Machine-learning estimates, not calculations

{"formula": "SiGe, ordered as zinc blende (the real alloy is random)", "case": "interstitial Bi atom in charge state +1", "xc": "surrogate HSE06", "migration energy [eV]": 1.56}
{"formula": "zinc-blende GaAs", "case": "one Cl atom in an interstitial position directly beside a single Be interstitial", "xc": "surrogate HSE06", "stabilization energy of the pair in Be_i(+2) + Cl_i(-1) → Be_i–Cl_i(+1) [eV]": 1.19}